GaLiP₂Se₆ (#163) / ML-HSE06+D3 / estimated bandgap energy: 1.80 eV
C₂₄H₂₄O₁₈Tm₂ (#2) / ML-hybrid DFT (HSE06) (remark: 4f levels left out) / estimated bandgap energy: 4.48 eV
Al₂Ga₆O₁₈Si₃Te₃Tl₂ (#1) / ML-hybrid DFT (HSE06) / estimated bandgap energy: 2.87 eV
Br₃₆Cs₉K₈Pu₄Rb₃ (#12) / ML-hybrid DFT (HSE06) / estimated bandgap energy: 2.08 eV
C12H13AgMoO3 (P-1) / ML-hybrid DFT (HSE06) / estimated bandgap energy: 3.45 eV
Y12Sc3TaN8 (P-1) / ML-hybrid DFT (HSE06) / estimated bandgap energy: 0.00 eV
CaLa₂Se₄ (#122) / ML-hybrid DFT (HSE06) / estimated bandgap energy: 2.63 eV
C2H8ONTa (P-1) / ML-hybrid DFT (HSE06) / estimated bandgap energy: 4.92 eV
N₂Sc₃Zn (#194) / ML-hybrid DFT (HSE06) / estimated bandgap energy: 0.00 eV
HfMn₂Pd₂Sb₄Zr₂ (#6) / ML-hybrid DFT (HSE06) / estimated bandgap energy: 0.00 eV
RbCrO2 (P63/mmc) / ML-hybrid DFT (HSE06) / estimated bandgap energy: 4.32 eV
AgHg₂Se₄Tl (#121) / ML-QSGW / estimated bandgap energy: 0.24 eV
CaN₂O₂Y₃ (#123) / ML-hybrid DFT (HSE06) / estimated bandgap energy: 0.00 eV
Y2Ti4C3S3 (C2/c) / ML-hybrid DFT (HSE06) / estimated bandgap energy: 0.00 eV
AcRbSe₂ (#166) / ML-hybrid DFT (HSE06) / estimated bandgap energy: 3.25 eV
Ca₂Ga₉O₁₉ScSr₂ (#10) / ML-hybrid DFT (HSE06) / estimated bandgap energy: 4.71 eV
InSeSb (Pnma) / ML-hybrid DFT (HSE06) / estimated bandgap energy: 1.17 eV
Cs2SiH5F (I4mm) / ML-hybrid DFT (HSE06) / estimated bandgap energy: 3.98 eV
AlF₇Sn (#20) / ML-hybrid DFT (HSE06) / estimated bandgap energy: 6.55 eV
B₅Ca₆Cl₅N₆S₂ (#157) / ML-hybrid DFT (HSE06) / estimated bandgap energy: 4.33 eV
LaClF2 (P-1) / ML-hybrid DFT (HSE06) / estimated bandgap energy: 6.97 eV
Cd₂F₄ILuO₅Pb₄ (#11) / ML-hybrid DFT (HSE06) / estimated bandgap energy: 3.04 eV
Ir₂Na₄Si₁₉ (#208) / ML-hybrid DFT (HSE06) / estimated bandgap energy: 0.72 eV
F₂O₃Ti₂ (#15) / ML-hybrid DFT (HSE06) / estimated bandgap energy: 4.12 eV